Approximate values from a learned model for possibly hypothetical materials.

At the ML-r2SCAN meta-GGA level, largely disordered Sc3Ag on an a-HfO2 substrate (remark: a learned potential made the glass; this method failed a lab check) shows an effective work function (EWF) of 3.41 eV. According to ML-r2SCAN meta-GGA, crystalline Cu3Pd on an a-Al2O3 substrate, with 7 O/nm² at the interface (remark: a learned potential made the glass; this method failed a lab check) has an effective work function (EWF) of 6.43 eV. According to ML-r2SCAN meta-GGA, Os3Al on an a-HfO2 substrate, with 7 O/nm² at the interface (remark: a learned potential made the glass; this method failed a lab check) has an effective work function (EWF) of 4.56 eV. According to ML-r2SCAN meta-GGA, crystalline RuNb on an a-Al2O3 substrate (remark: a learned potential made the glass; this method failed a lab check) has an effective work function (EWF) of 4.25 eV. At the ML-r2SCAN meta-GGA level, Ga3Pt on an a-Al2O3 substrate, with 4.5 O/nm² at the interface (remark: a learned potential made the glass; this method failed a lab check) shows an effective work function (EWF) of 4.70 eV. According to ML-r2SCAN meta-GGA, largely disordered Zr3Mo on amorphous Al2O3 with 2 O/nm² between them (remark: a learned potential made the glass; this method failed a lab check) has an effective work function (EWF) of 3.60 eV. At the ML-r2SCAN meta-GGA level, BaY on an a-Al2O3 substrate (remark: a learned potential made the glass; this method failed a lab check) shows an effective work function (EWF) of 3.25 eV. According to ML-r2SCAN meta-GGA, crystalline W3TaN4 on an a-HfO2 substrate, with 7 O/nm² at the interface (remark: a learned potential made the glass; this method failed a lab check) has an effective work function (EWF) of 5.16 eV. At the ML-r2SCAN meta-GGA level, ZrCr on an a-HfO2 substrate (remark: a learned potential made the glass; this method failed a lab check) shows an effective work function (EWF) of 3.51 eV. According to ML-r2SCAN meta-GGA, Be3Re on an a-ZrO2 substrate (remark: a learned potential made the glass; this method failed a lab check) has an effective work function (EWF) of 3.78 eV. According to ML-r2SCAN meta-GGA, crystalline MoWC2 on an a-HfSiO4 substrate (remark: a learned potential made the glass; this method failed a lab check) has an effective work function (EWF) of 4.53 eV. According to ML-r2SCAN meta-GGA, Ta3Na on an a-HfO2 substrate, with 4.5 O/nm² at the interface (remark: a learned potential made the glass; this method failed a lab check) has an effective work function (EWF) of 3.54 eV.